The numbers that follow are not calculations or measurements: all are machine-learned estimates of what the specified method would give. Some random noise has been added.

The segregation energy for the Au interstitial at the boundary between SiGe (100) and a film of ZrVSi (remark: an idealized interface), according to ML-r²SCAN, is -1.4 eV.
Q: What is the ML-r²SCAN relaxed work of separation (cost per unit area of detaching the film, with the impurity on the more favourable face) for CuAu (101) on diniobium carbide (01-11) (anti-CdI2 type) with 5.6 Cl atoms per square nanometre between them (remark: not checked against measurements)? A: 0.2 J/m².
ML-HSE06 puts the incremental binding energy (separate cluster and interstitial minus the combined complex, all neutral) for one Mo atom in an interstitial position added to a single In3V defect in germanium (Ge) at 2.1 eV.
According to ML-r2SCAN+rVV10, the relaxed work of separation (cost per unit area of detaching the film, with the impurity on the more favourable face) for chromium (110) bonded to titanium nitride (110) (rock salt type) with Zr at a coverage of 0.42 ML in between (remark: this method has passed no lab check, and failed one on pairs that react) equals 2.9 J/m².
For the neutral complex binding energy of the first-neighbour pair formed by Se occupying one Mo site and one Al atom adsorbed on the sheet in monolayer molybdenum ditelluride, ML-HSE06 yields 2.1 eV.
ML-r²SCAN | the Sb-on-Si substitution at the silicon (110) face beneath a layer of PtSn (relaxed from COD 1539840) (remark: an idealized interface) | interface segregation energy (referenced to the dopant inside the semiconductor, negative if the best interface site attracts it) | about -1.0 eV
Based on ML-r²SCAN, the relaxed interfacial work of separation for lead (111) bonded to magnesium oxide (110) (rock salt type) with 1.3e15 F atoms per square centimetre in between (remark: not checked against measurements) is estimated at 2.2 J/m².
